crystal, space group, case, method, remark, result
amorphous Si65Al31Te4 oxide, -, -, ML-r²SCAN+rVV10, a learned potential made the glass, per-atom formation energy -2.94 eV per atom
MgZn3S4, P-43m, -, ML-r²SCAN+rVV10, -, "directionally averaged lattice thermal conductivity κl at 300 K for a monoisotopic composition (Peierls–Boltzmann equation, r2SCAN) 19.9 W m⁻¹ K⁻¹"
Bi₂O₆S, C2/c, "Cl substitutional on O, at the chemical potential limit most favorable to the defect", ML-r²SCAN with HSE06 band edges, further charges may be stable, formation energy with the Fermi level at midgap 1.75 eV
Pt3W on amorphous ZrO2, -, -, ML-r²SCAN, a learned potential made the glass; this method failed a lab check, effective metal work function 4.72 eV